# Values estimated by a neural network

ZrZn on AlN(0001) by ML-r2SCAN with HSE06 band edges (remark: this method failed a lab check) → hole barrier 3.07 eV
YRh$_5$ contact to Ge(111) by ML-r2SCAN with HSE06 band edges (remark: this method failed a lab check) → hole barrier 0.03 eV
InP$_3$ contact to AlGaN$_2$(10-10) by ML-r2SCAN with HSE06 band edges (remark: this method failed a lab check) → hole barrier 2.72 eV
Y$_5$Si$_3$ contact to Ga$_2$AsP(001) by ML-r2SCAN with HSE06 band edges (remark: this method failed a lab check) → hole barrier 1.09 eV
VAu2 on α-Ga2O3(0001) by ML-r2SCAN with HSE06 band edges (remark: this method failed a lab check) → hole barrier 3.94 eV
Sc contact to GaN(10-10) by ML-r2SCAN with HSE06 band edges (remark: this method failed a lab check) → hole barrier 2.50 eV
Y$_3$Ge$_5$ contact to c-BN(110) by ML-r2SCAN with HSE06 band edges (remark: this method failed a lab check) → hole barrier 3.38 eV
TiPdGe on AlGaAs2(110) by ML-r2SCAN with HSE06 band edges (remark: this method failed a lab check) → hole barrier 0.98 eV
NiP$_3$ contact to α-Ga$_2$O$_3$(0001) by ML-r2SCAN with HSE06 band edges (remark: this method failed a lab check) → hole barrier 3.63 eV
NiAl contact to Ge(111) by ML-r2SCAN with HSE06 band edges (remark: this method failed a lab check) → hole barrier 0.07 eV
LuB$_2$ contact to ZnTe(001) by ML-r2SCAN with HSE06 band edges (remark: this method failed a lab check) → hole barrier 0.99 eV
ErAu$_2$ contact to Si(100) by ML-r2SCAN with HSE06 band edges (remark: this method failed a lab check; 4f levels left out) → hole barrier 0.84 eV
TaPd3 on GaP(110) by ML-r2SCAN with HSE06 band edges (remark: this method failed a lab check) → hole barrier 1.01 eV
Na contact to AlGaN$_2$(000-1) by ML-r2SCAN with HSE06 band edges (remark: this method failed a lab check) → hole barrier 1.19 eV
Au$_3$Zn contact to BAs(110) by ML-r2SCAN with HSE06 band edges (remark: this method failed a lab check) → hole barrier 0.30 eV
LaPd$_5$ contact to β-Ga$_2$O$_3$(-201) by ML-r2SCAN with HSE06 band edges (remark: this method failed a lab check) → hole barrier 4.05 eV
TaSi$_2$ contact to AlGaN$_2$(10-10) by ML-r2SCAN with HSE06 band edges (remark: this method failed a lab check) → hole barrier 2.79 eV
PtAl$_2$ contact to Si(111), with P segregation by ML-r2SCAN with HSE06 band edges (remark: this method failed a lab check) → hole barrier 0.59 eV
Mo$_2$C contact to AlGaN$_2$(000-1) by ML-r2SCAN with HSE06 band edges (remark: this method failed a lab check) → hole barrier 2.33 eV
Ti2N on InP(001) by ML-r2SCAN with HSE06 band edges (remark: this method failed a lab check) → hole barrier 0.98 eV
Rh$_2$Sb contact to c-BN(110) by ML-r2SCAN with HSE06 band edges (remark: this method failed a lab check) → hole barrier 3.01 eV
TiRu contact to AlSb(110) by ML-r2SCAN with HSE06 band edges (remark: this method failed a lab check) → hole barrier 0.63 eV
NiB contact to 6H-SiC(000-1) by ML-r2SCAN with HSE06 band edges (remark: this method failed a lab check) → hole barrier 1.93 eV
Zr3Cu4Si2 on O-terminated diamond(111) by ML-r2SCAN with HSE06 band edges (remark: this method failed a lab check) → hole barrier 1.85 eV
FeCo$_2$Si contact to Si(110) by ML-r2SCAN with HSE06 band edges (remark: this method failed a lab check) → hole barrier 0.62 eV
LaNi$_3$ contact to diamond(111) by ML-r2SCAN with HSE06 band edges (remark: this method failed a lab check) → hole barrier 1.35 eV
TiRh$_3$ contact to 4H-SiC(0001) by ML-r2SCAN with HSE06 band edges (remark: this method failed a lab check) → hole barrier 1.54 eV
MgIn contact to GaN(10-10) by ML-r2SCAN with HSE06 band edges (remark: this method failed a lab check) → hole barrier 2.20 eV
YRh$_5$ contact to GaP(100) by ML-r2SCAN with HSE06 band edges (remark: this method failed a lab check) → hole barrier 1.13 eV
HfZn$_2$ contact to β-Ga$_2$O$_3$(001) by ML-r2SCAN with HSE06 band edges (remark: this method failed a lab check) → hole barrier 4.29 eV
TaSn$_2$ contact to CdZnTe$_2$(110) by ML-r2SCAN with HSE06 band edges (remark: this method failed a lab check) → hole barrier 0.77 eV
YCo$_5$ contact to 6H-SiC(000-1) by ML-r2SCAN with HSE06 band edges (remark: this method failed a lab check) → hole barrier 1.54 eV